These calculated values have been blurred a little, so none is exact

We ran approximate HSE06 on a complex of Sr substituting for Hf and the C-on-O substitution at nearest-neighbour separation in monoclinic HfO2 (P21/c) and found that its binding energy with the Fermi level at mid-gap is 2.71 eV.